Approximate values: calculated results with some random noise added.

The table lists the approximate DFT-r2SCAN upper bound on the migration barrier in the (0 1 0) plane for B interstitial migration in polar orthorhombic HfO2 (Pca21, #29, q=-1) as about 1.2 eV.
For a system consisting of Hf migration by the vacancy mechanism in ZrO2 (P21/c, monoclinic, on Zr's site, paired with a vacancy of Zr, charge -4), the approximate DFT-r2SCAN upper bound on the 3D migration barrier is 3.9 eV.
Evaluating the upper bound on the 3D migration barrier for Si migration by the vacancy mechanism in ZrO2 (P21/c, monoclinic, on Zr's site, paired with a vacancy of Zr, charge -4) with approximate DFT-r2SCAN gives 4.87 eV.
Estimated upper bound on the migration barrier in the (0 1 0) plane for Li interstitial migration in polar orthorhombic HfO2 (Pca21, #29, q=+1) (approximate DFT-r2SCAN): about 1.49 eV.
In this work, the upper bound on the 3D migration barrier for F interstitial migration in rutile TiO2 (P42/mnm, #136, q=-1) (remark: In r2SCAN a form with the displaced host atom further from the guest, or the host further rearranged, lies up to 0.2 eV below the lowest compact form) at the approximate DFT-r2SCAN level is 0.3 eV.
As for Pt interstitial migration in rhombohedral LiTaO3 (R3c, #161, q=0), the upper bound on the 3D migration barrier with approximate DFT-r2SCAN comes out at 1.59 eV.
The approximate DFT-r2SCAN upper bound on the 3D migration barrier for Pt interstitial migration in wurtzite AlN (P63mc, #186, q=0) is 1.85 eV.
Method: approximate DFT-r2SCAN; property: upper bound on the 3D migration barrier; structure: Ti interstitial migration in monoclinic ZrO2 (P21/c, #14, q=+2) (remark: If the spin changes on the way, to 2 unpaired electrons, the barrier in HSE06 could be as low as 2.35 eV); value: about 2.3 eV.
Estimated upper bound on the 3D migration barrier for vacancy-assisted diffusion of substitutional Cu on Be sites in wurtzite BeO (P63mc, #186, q=-2, unpaired electrons: 1) (approximate DFT-r2SCAN): about 1.69 eV.
The upper bound on the migration barrier in the (0 0 1) plane obtained with approximate DFT-r2SCAN for C interstitial migration in β-Ga2O3 (C2/m, #12, q=+4) is about 2.2 eV.
With the approximate DFT-r2SCAN functional, the upper bound on the 3D migration barrier for Pd interstitial migration in β-Ga2O3 (C2/m, #12, q=0) works out to 2.4 eV.
Approximate DFT-r2SCAN | W interstitial migration in zircon-type ZrSiO4 (I41/amd, #141, q=+2, unpaired electrons: 2) (remark: If the spin changes on the way, to 0 unpaired electrons, the barrier in r2SCAN could be as low as 0.99 eV; If the spin changes on the way, to 0 unpaired electrons, the barrier in HSE06 could be as low as 1.05 eV) | upper bound on the 3D migration barrier | 3.59 eV
The approximate DFT-r2SCAN number for the upper bound on the migration barrier in the (-1 0 2) plane of K interstitial migration in monoclinic ZrO2 (P21/c, #14, q=+1) is about 2.04 eV.
The predicted upper bound on the 3D migration barrier for Fe interstitial migration in wurtzite BeO (P63mc, #186, q=0, unpaired electrons: 2), using approximate DFT-r2SCAN, is about 0.17 eV.
